At the ML-r2SCAN level, C₁₀H₆CaN₄O₄ (I4₁/amd) shows a static dielectric constant of 4.5.

At the ML-r2SCAN+rVV10 with HSE06 band edges level, Ru(0001) on a SrO(001) (rock salt type) substrate shows an electron barrier of 2.5 eV.

At the ML-r2SCAN level, LiGdCu₂P₂ (P-3m1) shows a bulk modulus of 97 GPa.

According to ML-r2SCAN+U, NaMoAsO₄ (Pnma) has a hole mass of 2.3 m_e.

According to ML-r2SCAN+rVV10 with HSE06 band edges, ZrN(100)/single-layer MoSi₂N₄ (remark: this method failed a lab check) has an electron barrier of -0.1 eV.

According to ML-r2SCAN+rVV10, W(110) on NbC(001) (rock salt structure) (remark: this method failed a lab check) has a work of separation of 4.0 J/m².

At the ML-DD-RSH-CAM level, the Y_Ce defect in CeHf₃O₈ (P-1) (remark: further charges may be stable) shows a transition level above valence band (0/-1) of 1.6 eV.

At the ML-HSE06 level, amorphous Ge29Al23Te40S8 (remark: a learned potential made the glass) shows a predicted gap without tail states of 1.8 eV.

According to ML-r2SCAN, quasi-harmonic to first order, Ta₃In₃AgPdC₂O₁₈ (P2₁) has a mean linear thermal expansion at 300 K by r2SCAN of 6 10⁻⁶/K.

According to ML-r2SCAN+rVV10 with HSE06 band edges, a hexagonal WN(10-10)/cubic AgCl(100) Schottky contact (remark: this method failed a lab check) has an electron barrier of 1.5 eV.

At the ML-r2SCAN level, ZrNbFe₂ (Fm-3m) shows a plasma frequency of 4.5 eV.

According to ML-r2SCAN+rVV10, non-crystalline Al–Sr–Ba–O–N (36.9 at.% Al, 5 at.% Sr, 3.2 at.% Ba, 37.9 at.% O and 17 at.% N) (remark: a learned potential made the glass) has a formation energy of -2.6 eV/atom.

According to ML-r2SCAN+rVV10, Cd4ZnS5 (R3m) has a predicted band gap of 1.6 eV.

According to ML-r2SCAN, the a-SiO₂/a-HfO₂ interface with Gd–C oxide interlayer (cation ratio 75:25) (remark: a learned potential made the glass; this method failed a lab check; the HfO2 is largely crystalline) has a threshold shift of -0.45 V.

At the ML-HSE06+SOC level, the Hg₀.₂₅Cd₀.₇₅S/In₀.₇₅Al₀.₂₅As interface, (001) orientation, at the in-plane lattice constant of InP (remark: this method failed a lab check) shows an electron barrier from the first layer into the second of 0.4 eV.

According to ML-r2SCAN with HSE06 band edges, the O_F defect in SrZnF₄ (I4₁/a) (remark: further charges may be stable) has a transition level above valence band (0/-1) of 3.6 eV.